Machine-learning estimates, not calculations

With ML-predicted HSE06, we obtain for C occupying one O site and substitutional Mn on the Hf site side by side in polar orthorhombic HfO2 an energy released by the reaction C_O(+1) + Mn_Hf(-1) → C_O–Mn_Hf(0) of 2.32 eV. With estimated HSE06, we obtain for Mg on the Ga sublattice and Mn substituting for Ga side by side in beta-Ga2O3 in C2/m an energy gain upon Mg_Ga(-1) + Mn_Ga(-1) → Mg_Ga–Mn_Ga(-2) of -0.47 eV. Calculations on the nearest-neighbour configuration of C substituting for N and an extra Cu atom between lattice sites in orthorhombic Si2N2O with ML-HSE06 (remark: shallow levels aren't counted) yield a ε(0/-2) above the valence band maximum of 5.66 eV. With ML-estimated HSE06, we obtain for P on O's site next to a vacancy of Si in α-quartz SiO2 an energy lowering upon pairing, P_O(0) + v_Si(0) → P_O–v_Si(0) of 7.64 eV. With estimated HSE06, we obtain for the -1 state of Re_Y–V_Y pair in rhombohedral YOF a migration energy of 3.46 eV. With ML-predicted r2SCAN, we obtain for Ta migration by the interstitial mechanism in CdTe in F-43m (zinc-blende, charge +2) a migration barrier of 1.2 eV. With ML-estimated HSE06, we obtain for a nearest-neighbor pair of an extra, interstitial F atom and Ba substituting for Zn in wurtzite ZnO in P63mc (remark: shallow levels aren't counted) a +1/0 level relative to the VBM of 0.14 eV. Calculations on the Sc_Zn-N_i pair in zinc-blende ZnTe with ML-estimated HSE06 yield a binding energy of the 0 complex of 0.79 eV. Calculations on the Zr monovacancy and the P_O substitutional defect side by side in monoclinic ZrO2 in P21/c with ML-estimated HSE06 (remark: shallow levels aren't counted) yield a transition level above valence band (+5/+3) of 1.54 eV. With surrogate HSE06, we obtain for Br occupying one N site as a nearest neighbour of substitutional Mg on the Si site in β-Si3N4 a pair binding energy (Br_N(+2) + Mg_Si(-2) → Br_N–Mg_Si(0)) of 3.13 eV. With ML-estimated r2SCAN, we obtain for Si on interstitial sites in the +2 charge state in bixbyite In2O3 a migration barrier of 1.57 eV. Calculations on the Pt_Si substitutional defect in the first coordination shell of an interstitial Co atom in silicon with ML-estimated HSE06 (remark: shallow levels aren't counted) yield a ε(0/-1) − E_V of 0.86 eV. Calculations on Ta migration by the vacancy mechanism in SiC in P63mc (4H, on Si's site, paired with a vacancy of Si, charge -1) with ML-r2SCAN yield a migration barrier of 4.16 eV. With estimated r2SCAN, we obtain for vacancy-mediated Ca diffusion in BAs in F-43m (zinc-blende, on B's site, paired with a vacancy of B, charge +2) a migration barrier of 3.6 eV. Calculations on a beryllium atom occupying a gallium site next to lanthanum at a gallium site in wurtzite GaN with ML-predicted HSE06 yield an equilibrium binding energy at the valence band's top of 1.04 eV. With estimated HSE06, we obtain for Sr on Ga's site next to Te on P's site in zinc-blende GaP in F-43m (remark: shallow levels aren't counted) a E(+1/0) − E_VBM of 0.01 eV. Calculations on the La_Hf-Co_i complex in Hf0.5Zr0.5O2 in hafnia's polar orthorhombic form, with Hf and Zr in alternate (001) planes with ML-estimated HSE06 (remark: shallow levels aren't counted) yield a transition level above valence band (0/-1) of 4.32 eV. With ML-estimated r2SCAN, we obtain for Au on Si moving with a neighbouring V_Si in TiSi2 in Fddd (C54) a rate-limiting migration barrier of 1.33 eV. Calculations on a single O atom replacing N directly beside an extra Ni atom between lattice sites in wurtzite AlN with ML-predicted HSE06 yield a fixed-charge binding energy (q = +1) of 0.35 eV. Calculations on an extra Co atom between lattice sites next to substitutional Zn on the Mo site in 2H-MoS2 in P63/mmc with ML-predicted HSE06 yield an association energy for Zn_Mo(-2) + Co_i(+1) → Zn_Mo–Co_i(-1) of 1.23 eV. Calculations on the +4 state of interstitial Ta in rutile SnO2 with ML-predicted r2SCAN yield a kinetic barrier to long-range diffusion of 1.26 eV. Calculations on Mo interstitial in the +2 charge state in bixbyite Sc2O3 with ML-r2SCAN yield a migration barrier of 2.07 eV. Calculations on a complex of an Al atom occupying a Si site and a H interstitial in SiGe, ordered as zinc blende (the real alloy is random) with ML-estimated HSE06 (remark: shallow levels aren't counted) yield a transition level above valence band (0/-2) of 0.99 eV. With surrogate HSE06, we obtain for a nearest-neighbor pair of a missing aluminum atom and substitutional strontium on the aluminum sublattice in α-Al2O3 in R-3c (remark: shallow levels aren't counted) a ε(+1/0) referenced to the valence band edge of 1.2 eV.